Estimates, from a fitted model

Columns: ML-estimated bandgap [electron volts]; ML-estimated tensile modulus [GPa]
Sr3Lu4O9 (R3, rhombohedral) 5.4 163
In0.95Hg0.05Sb0.97S0.03 0.24 51
GaBi4AgO8 2.5 80
CsSmMo3Se8 (R-3, rhombohedral) 0.60 55
Ga0.99Al0.01Te 1.7 36.9
SnTe0.9S0.1 0.27 56
Ge0.4Sn0.6S 1.3 48.0
Gd2Al6InTe10Pb 1.3 44.7
Mg2Zn3TeSe4 2.8 57
CsAgI2 3.5 15.0
K2Ca0.1Cd0.9Se2O6 4.8 52
Li2Zn2Se3 3.0 64
Bi1.8As0.2Se3 0.58 45.7
Na2.7Tl0.3AsS3 2.5 27.9
Sr3SbO 1.4 84
Tl0.2Cs0.8AsSe2 1.7 21.1
Cs2AgAu2I3Cl6 1.6 16.2
B2CrIn9O18 3.2 156
ordered Hg0.5Zn0.5Te 0.66 48.5
Rb0.9Cs0.1F (P6_3mc, hexagonal) 9.8 31.5
Sr0.99Ca0.01Fe2O4 2.5 92
AlYTeO6 5.0 214
Cu4GeP10 1.1 131
Ba0.24Sr0.76Te 3.3 52